Estimates, from a fitted model

For each compound: ML-estimated band gap [eV]; ML-estimated Debye temperature [K]; ML-estimated thermal conductivity [W/(m K)]
SmH5S2O8 (space group P212121) = 6.67, 331, 1.2
Cs2SnI5.7Cl0.3 = 1.29, 99.4, 0.38
CsYGeS₄ = 3.26, 211, 1.1
La6WO12 = 3.64, 370, 2.2
Bi₅P₃Se₃ (space group Pmm2) = 0.41, 159, 1.0
Sr₁.₆Ca₀.₄ZnSbAs = 0.87, 251, 1.1
InGaSe₃ (space group Pnma) = 2.06, 200, 1.1
Cs₄CuBi₂Cl₁₂ = 2.06, 143, 0.42
Sr₃PN = 1.31, 325, 2.1
InBiCl₆ = 3.35, 155, 0.58
SbCSe = 1.54, 164, 3.6
Cs0.95Rb0.05Cl = 8.06, 168, 0.75
Mg₂As₁.₉₄P₀.₀₆O₇ = 5.68, 537, 5.0
SrDy6Nb2As2O20 = 4.00, 428, 1.4
Na1.8K0.2ZnSi = 0.81, 303, 1.7
Al₂Zn₃PtO₈ = 3.04, 495, 3.4
Yb1.96Tb0.04O3 = 4.99, 386, 5.1
Ag₂SrSi₀.₉Ge₀.₁S₄ = 2.10, 232, 0.57
GaMo₂PO₆ = 1.78, 425, 4.1
AgZn₁.₈Mg₀.₂InSe₄ = 1.59, 218, 1.4
NaGdS₂O₈ = 6.67, 395, 2.7
H7SeClO10 = 5.96, 281, 1.2
NaCdPSe4 = 2.47, 174, 0.9
LiGa0.4Te2In0.6 = 1.79, 183, 2.5
KSmSe₂ = 2.95, 230, 2.5
C0.95Ge0.05 = 4.34, 1581, 390
HgSe₀.₀₁S₀.₉₉ = 1.60, 146, 0.9
Cr₀.₉₅C₆Se₀.₀₅O₆ = 3.48, 314, 5.3
CeBe₃P₃ = 0.44, 491, 7.2
Ba₀.₀₁Mg₁.₉₉GaSbN₄ = 2.79, 560, 15
Na₃Sb₂Br₉ = 2.70, 145, 0.44
Mn₂Cr₆Cd₃Sb₄Se₂₀ = 0.78, 215, 1.0